Estimates, from a fitted model

# ML-estimated lattice constant [Å]; ML-estimated energy of formation [eV/atom]; ML-estimated volume per atom [Å^3]; ML-estimated thermal conductivity [W/m·K]
tetragonal Sc$_{2}$Co$_{3}$Si$_{4}$ [P4$_{1}$2$_{1}$2] | 7.6, -0.76, 13.7, 6.8
cubic Rb$_{2}$Pb$_{0.9778}$Te$_{0.0222}$Cl$_{6}$ [Fm$\bar{3}$m] | 10.3, -1.54, 30, 0.69
tetragonal AlCuPt$_{2}$Se$_{4}$ [I$\bar{4}$2m] | 5.67, -0.54, 21, 2.06
LiPtSnNi [F-43m] | 6.27, -0.52, 14.3, 55
GdNi2B2P [I4/mmm] | 3.73, -0.76, 12.0, 20.3
cubic MnO$_{6}$SiSr$_{2}$ [Fm$\bar{3}$m] | 6.8, -2.89, 10.9, 3.87
rhombohedral MnGa$_{7}$Rh$_{3}$ [R$\bar{3}$c] | 7.9, -0.51, 15.0, 12.7
K2Cr3TiO8 [Fd-3m] | 9.1, -2.53, 12.7, 2.90
rhombohedral RbTa$_{7}$ [R$\bar{3}$m] | 5.12, 0.10, 21, 14.0
tetragonal RbMoSAsS$_{4}$Cl [P4/nmm] | 8.7, -0.72, 26, 1.03
TiFe6Ge3.6N2.4 [P6/mmm] | 4.97, -0.31, 11.7, 4.17
cubic Ti$_{3}$Sn$_{0.6}$Pt$_{0.4}$ [Pm$\bar{3}$n] | 5.84, -0.48, 17.1, 4.87
cubic K$_{3}$SeF [Pm$\bar{3}$m] | 5.00, -1.95, 27, 1.49
cubic HoSbO$_{4}$ [Fm$\bar{3}$m] | 6.8, -2.69, 12.5, 5.6
cubic Mn$_{2}$Co [Fm$\bar{3}$m] | 4.59, -0.12, 12.2, 17.5
hexagonal AlTbSn [P6$_{3}$mc] | 4.45, -0.64, 23, 18.5